Predictions of a model fitted to DFT (not first-principles results).

Q: What does ML-DFT-HSE06 give for ZnAl5S8 (F-43m, #216)?
A: The predicted band gap is 0.00 eV.

Task: estimate the ML-DFT-HSE06 result for Ge4I4BrCl3 (P1, #1).
Answer: predicted band gap 3.01 eV

Task: estimate the ML-DFT-HSE06 result for C6H11Cd2Cl5Ir2O3 (P-1, #2).
Answer: predicted band gap 3.77 eV

Task: estimate the ML-DFT-HSE06 result for Rb3K3Sr4Nb2O12 (Cm, #8).
Answer: predicted band gap 4.50 eV

Q: What does ML-DFT-HSE06 give for Al2SnS (I-42d)?
A: The predicted band gap is 1.36 eV.

Q: What does ML-HSE06+D3 give for CaSnS2 (P21/c)?
A: The predicted band gap is 1.39 eV.

Q: What does ML-DFT-HSE06 give for KHC2O2 (P-1, #2)?
A: The predicted band gap is 5.13 eV.

Task: estimate the ML-DFT-HSE06 result for Mg5ZrHgO6 (P-1, #2).
Answer: predicted band gap 0.00 eV

Q: What does ML-DFT-HSE06 give for Ta9VO25 (I-4)?
A: The predicted band gap is 4.05 eV.

Task: estimate the ML-HSEsol result for Sr16Zn7SnSb16 (P1, #1).
Answer: predicted band gap 0.69 eV

Q: What does ML-DD-r2SCANH give for C13H9BrN4 (Cc, #9)?
A: The predicted band gap is 4.63 eV.

Q: What does ML-DFT-HSE06 give for KF (P63mc, #186)?
A: The predicted band gap is 8.03 eV.

Q: What does ML-DFT-HSE06 give for OsC3O3Cl2 (P31, #144)?
A: The predicted band gap is 4.67 eV.

Q: What does ML-DFT-HSE06 give for NaUAsO6 (P21/c, #14)?
A: The predicted band gap is 4.30 eV.

Q: What does ML-DFT-HSE06 give for Ca2Ge4TeO12 (P3121, #152)?
A: The predicted band gap is 3.98 eV.

Task: estimate the ML-DFT-HSE06 result for SrP7 (P21/c, #14).
Answer: predicted band gap 1.67 eV